# Estimates from a network trained on simulations for materials that may not exist (not first-principles results)

Crystal  Symmetry  System  Theory  EA [eV]
HgO3Zn2  Fdd2  (010) surface, from the bulk band edges  ML-HSE06  5.49